Learned estimates of DFT results for real and hypothetical materials

With ML-HSE, we obtain for Sr2C12HF [P3m1, No. 156] an estimated energy gap of 0.0 eV.

With ML-HSE, we obtain for Th4CdAg4Ge2Te8 [Im-3m, No. 229] an estimated energy gap of 0.1 eV.